K2Pb(SO4)2 [R-3m], Sr on K's site by ML-r²SCAN with HSE06 band edges (remark: further charges may be stable) => (+1/0) CTL above the VBM 5.00 eV
YO3H3 [P63/m, #176] by ML-DFT-HSE06 => optical permittivity ε_opt 2.97